Please note that all values here are machine-learned estimates of the indicated method's results, not actual calculations or measurements. Some random noise has been added.

Applied to Al at an interstitial site at the Ge(001) face beneath a layer of Zr2Si (remark: an idealized interface), ML-r2SCAN gives the best-site segregation energy as -2.30 eV.
The ML-HSE06 defect-pair binding energy for Sc at a site normally held by Ce immediately neighbouring the Fe interstitial in CeO2 (remark: all defects neutral) is about 1.7 eV.
When silicon containing a single vanadium atom replacing Si and Y substituting for Si as nearest neighbours is treated with ML-HSE06, the neutral complex binding energy is about 3.1 eV.
When an overlayer of In(101) on Nb-ended NbB2(0001) (aluminium diboride structure) with 10.7 atoms of S per square nanometre at the buried interface (remark: this method has passed no lab check, and failed one on pairs that react) is treated with ML-r2SCAN+rVV10, the relaxed separation energy per unit area is about 0.8 J/m2.
The short answer is that the ML-r2SCAN segregation energy per dopant atom for one F atom in an interstitial position located at the Si(001)/Mo3Ga (relaxed from COD 4003990) boundary (remark: an idealized interface) is about -1.0 eV.
Entry for YGe (CrB type) on Si(111) with an extra W atom between lattice sites at the interface (remark: an idealized interface): ML-r2SCAN minimum segregation energy (interface minus semiconductor interior, at the most favourable site) = -2.0 eV.
We report the ML-HSE06 complex binding energy (sum of the two neutral formation energies minus that of the neutral pair) for In0.5Ga0.5As, with In and Ga in alternate (001) planes (the real alloy is mostly random) with interstitial N sitting right next to an interstitial Cr atom as 2.6 eV.
Using ML-r2SCAN, we find that the segregation energy (final minus initial energy as the dopant leaves the semiconductor interior for the best interface site) for interstitial Pd sitting between the V3Ge (relaxed from COD 1538974) film and the Ge(110) surface (remark: an idealized interface) is about -1.9 eV.
Turning to a single N interstitial sitting between the YNi (relaxed from COD 2106095) film and the Ge(110) surface (remark: an idealized interface), the ML-r2SCAN interface segregation energy (lowest-energy interface site minus semiconductor bulk site) amounts to about -3.27 eV.
We report the ML-r2SCAN solute segregation energy (energy with the dopant at its preferred interface site less that with it in the semiconductor) for the Hf5Ga3 (relaxed from COD 1523286)/SiGe(110) heterointerface hosting substitutional As (remark: an idealized interface) as about -1.1 eV.
